These calculated values have been blurred a little, so none is exact

ferroelectric orthorhombic hafnium oxide, tantalum–nitrogen defect pair (Ta_Hf–N_O) | approximate HSE06 | trap level Et − Ev (+/0): 1.49 eV